crystal & symmetry & case & functional & remark & result \\
\hline
Ra$_{3}$Al$_{4}$O$_{9}$ & P$\bar{1}$ & missing aluminum atom ($\mathrm{v_{Al}}$), at the allowed chemical potentials that minimize its formation energy & ML-r2SCAN with HSE06 band edges & further charges may be stable & defect formation energy with E$_{F}$ halfway between the VBM and CBM 3.66 eV \\
BiCrGeO5 & C2/c & - & ML-r2SCAN+U+rVV10 & - & ΔH$_{f}$ -1.88 eV per atom \\
TiN(001) on Si2N2O(110) (sinoite structure) & - & - & ML-r2SCAN+rVV10 & this method failed a lab check & work of interfacial separation per unit area 1.57 J/m^2 \\
amorphous La35Se34Ni31 oxynitride with 34% N & - & - & ML-r2SCAN & a learned potential made the glass & predicted electronic gap counting tail states 2.30 eV \\